Within ML-r²SCAN+rVV10 with HSE06 band edges, Cd(0001)/SiO2(101) (α-cristobalite type) is found to have an n-SBH of 3.33 eV. The (311) face of orthorhombic CO4Zr3 (#63) was studied in ML-r²SCAN+rVV10, where its E_surf equals 1.34 J/m^2. a ScB2/GaN(0001) stack was studied in ML-r²SCAN with HSE06 band edges (remark: this method failed a lab check), where its n-SBH equals 1.44 eV. Within ML-r²SCAN+rVV10, the (001) face of monoclinic BaCO7PTi (#4) is found to have an ionisation energy of 4.60 eV.